Learned estimates of DFT results for known or invented materials (not calculations).

crystal  symmetry  theory  smallest principal value of unscreened ħω_p [eV]
Sr3Ti4In10Ni5Au9  Cm  ML-r²SCAN  1.3